These calculated values have been blurred a little, so none is exact

approximate HSE06 run on monoclinic HfO2, substitutional F on the O site directly beside the Al-on-Hf substitution finished: binding energy (positive if they attract) (Fermi level at the conduction band's bottom) = 0.27 eV
approximate HSE06 run on wurtzite GaN, As on N's site next to Sn on Ga's site finished: binding energy (attraction positive) for As_N(0) + Sn_Ga(+1) → As_N–Sn_Ga(+1) = 0.04 eV
approximate HSE06 run on HfZrO4 (Pc), fluorine at an oxygen site beside an aluminum atom occupying a hafnium site, an ordered alloy finished: defect-pair binding energy for Al_Hf(-1) + F_O(+1) → Al_Hf–F_O(0) = 0.43 eV
approximate HSE06 run on bulk 2H-MoS2, Nb on Mo's site next to a vacancy of Mo (remark: Nb_Mo–v_Mo(-3) may not be converged) finished: pair binding energy at total charge -3 = -0.82 eV